Estimates for ideal, clean interfaces

I4/mmm WSi2(101) on Cmc21 MoP2(111) was studied in estimated r2SCAN+rVV10, where its work of separation per unit area equals 2.52 J/m^2.
Pm-3m Cu3Au(110) on Fm-3m DyH2(110) was studied in estimated r2SCAN+rVV10, where its work of separation per unit area equals 2.41 J/m^2.
Within estimated r2SCAN+rVV10, an IrO2(100)/Si(110) stack (remark: this method failed a lab check: work of separation) is found to have a work of separation per unit area of 4.09 J/m^2.
a hexagonal YSi2(10-11)/cubic PbTiO3(110) stack was studied in estimated r2SCAN+rVV10 (remark: this method failed a lab check: work of separation), where its work of separation per unit area equals 1.72 J/m^2.
Within estimated r2SCAN+rVV10, Cmcm NbB(010) on I4/mmm MoSi2(001) is found to have a work of separation per unit area of 5.12 J/m^2.
Within estimated r2SCAN+rVV10, W(110) on Sb2O3(100) (valentinite structure) (remark: this method failed a lab check: a work of adhesion's change between two substrates) is found to have an interface separation energy of 0.88 J/m^2.
a Mo2N(101)/Mo(110) stack was studied in estimated r2SCAN+rVV10, where its work of separation per unit area equals 5.22 J/m^2.
a TiTe2(0001)/Lu(10-10) stack was studied in estimated r2SCAN+rVV10, where its work of separation per unit area equals 1.98 J/m^2.
Within estimated r2SCAN+rVV10, an Ir(110)/NaI(100) stack (remark: this method failed a lab check: work of separation) is found to have a work of separation per unit area of 0.84 J/m^2.
a V3Si(110)/IrO2(110) stack was studied in estimated r2SCAN+rVV10, where its work of separation per unit area equals 5.32 J/m^2.
Within estimated r2SCAN+rVV10, a MnAl(201)/YTaO4(001) stack (remark: this method failed a lab check: work of separation) is found to have a work of separation per unit area of 1.27 J/m^2.
P63/mmc Ru(10-10) on P6/mmm ScB2(0001) was studied in estimated r2SCAN+rVV10, where its work of separation per unit area equals 5.83 J/m^2.
a ScAl3(100)/FePt(100) stack was studied in estimated r2SCAN+rVV10, where its work of separation per unit area equals 4.11 J/m^2.
a Pd2B(110)/Ti2N(110) stack was studied in estimated r2SCAN+rVV10, where its work of separation per unit area equals 4.52 J/m^2.
Within estimated r2SCAN+rVV10, NbSi2(11−21) (C40 type) covered by Pb(001) (remark: this method has passed no lab check, and failed one on pairs that react) is found to have an interface separation energy of 1.44 J/m^2.
a V(110)/CuMnAs(100) stack was studied in estimated r2SCAN+rVV10, where its work of separation per unit area equals 3.81 J/m^2.
Pnnm NiSb2(010) on Pnma Ir2Si(010) was studied in estimated r2SCAN+rVV10, where its work of separation per unit area equals 2.24 J/m^2.
an Ir(111)/SrAg5(11-21) stack was studied in estimated r2SCAN+rVV10, where its work of separation per unit area equals 2.87 J/m^2.
Within estimated r2SCAN+rVV10, a MoN(11-20)/K2SiF6(111) stack (remark: this method failed a lab check: work of separation) is found to have a work of separation per unit area of 0.64 J/m^2.
Pmn21 WTe2(001) on Pnma Cr3C(001) was studied in estimated r2SCAN+rVV10, where its work of separation per unit area equals 1.9 J/m^2.
a ScNi2(100)/LiNbO2(0001) stack was studied in estimated r2SCAN+rVV10 (remark: this method failed a lab check: work of separation), where its work of separation per unit area equals 1.87 J/m^2.
Within estimated r2SCAN+rVV10, Imma BaPbO3(121) on Fd-3m CoCr2O4(100) is found to have a work of separation per unit area of 2.11 J/m^2.
Within estimated r2SCAN+rVV10, Pm-3m Ni3Ge(100) on Fm-3m LiF(100) (remark: this method failed a lab check: work of separation) is found to have a work of separation per unit area of 0.55 J/m^2.
a Ti2O(0001)/GaAs(111)B stack was studied in estimated r2SCAN+rVV10 (remark: this method failed a lab check: work of separation), where its work of separation per unit area equals 3.59 J/m^2.